orthorhombic KNa4GeAs3 [No. 62]
functional: ML-r2SCAN + spin-orbit coupling
valence-band spin splitting: 0.00 meV

triclinic C26H20Ga4 [No. 2]
functional: ML-r2SCAN + spin-orbit coupling
valence-band spin splitting: 0.00 meV

SrScZnGeF11 [P21]
functional: ML-r2SCAN + spin-orbit coupling
valence-band spin splitting: 0.11 meV

triclinic SrAsF5 [No. 2]
functional: ML-r2SCAN + spin-orbit coupling
valence-band spin splitting: 0.00 meV

cubic Rb2AgGaF6 [No. 225]
functional: ML-r2SCAN + spin-orbit coupling
valence-band spin splitting: 0.00 meV

orthorhombic C8H6AgF6N4P [No. 43]
functional: ML-r2SCAN + spin-orbit coupling
valence-band spin splitting: 0.17 meV

triclinic C8H14MgO12 [No. 2]
functional: ML-r2SCAN + spin-orbit coupling
valence-band spin splitting: 0.00 meV

monoclinic AsSe2 [No. 4]
functional: ML-r2SCAN + spin-orbit coupling
valence-band spin splitting: 16.84 meV